Estimates for ideal, clean interfaces

formula  theory  remark  result
orthorhombic BaAu₂P₄(001)/tetragonal CdZnTe₂(100) [zincblende (110)] interface  surrogate r2SCAN+rVV10  -  work per unit area to separate the interface into two free surfaces 0.63 J/m2
rhombohedral PdCoO₂(011̄5)/cubic thallium hexachloroplatinate (100) interface  surrogate r2SCAN+rVV10  this method failed a lab check: work of separation  work per unit area to separate the interface into two free surfaces 1.06 J/m2
orthorhombic strontium hydride (100)/polar orthorhombic zirconia(110) interface  surrogate r2SCAN+rVV10  -  work per unit area to separate the interface into two free surfaces 1.73 J/m2
hexagonal Zr₅Al₃C(101̄0)/cubic titanium nickel tin (110) interface  surrogate r2SCAN+rVV10  this method failed a lab check: work of separation  work per unit area to separate the interface into two free surfaces 3.11 J/m2
Pm-3m VTc(110) on Cmcm CaTi2O4(021)  surrogate r2SCAN+rVV10  -  work per unit area to separate the interface into two free surfaces 3.65 J/m2
rock salt-type zirconium nitride (001)–palladium(001) interface  surrogate r2SCAN+rVV10  this method has passed no lab check, and failed one on pairs that react  reversible work per unit area to separate the interface into two free surfaces 3.55 J/m2
hexagonal lithium arsenide (0001)/orthorhombic tin sesquisulfide (001) interface  surrogate r2SCAN+rVV10  -  work per unit area to separate the interface into two free surfaces 0.62 J/m2
tetragonal Zr₂Ni(211)/cubic nickel monoaluminide (110) interface  surrogate r2SCAN+rVV10  -  work per unit area to separate the interface into two free surfaces 3.41 J/m2
orthorhombic dimolybdenum carbide (010)/t-HfO₂(001) interface  surrogate r2SCAN+rVV10  this method failed a lab check: work of separation  work per unit area to separate the interface into two free surfaces 2.01 J/m2
hexagonal molybdenum phosphide (0001)/trigonal aluminum phosphate (101̄0) interface  surrogate r2SCAN+rVV10  this method failed a lab check: work of separation  work per unit area to separate the interface into two free surfaces 1.19 J/m2
I4/mcm CuAl2(110) on R-3c CaCO3(10-14)  surrogate r2SCAN+rVV10  this method failed a lab check: work of separation  work per unit area to separate the interface into two free surfaces 1.02 J/m2
cubic SrHg(110)/inverse perovskite Ti₃AlN(100) interface  surrogate r2SCAN+rVV10  -  work per unit area to separate the interface into two free surfaces 1.7 J/m2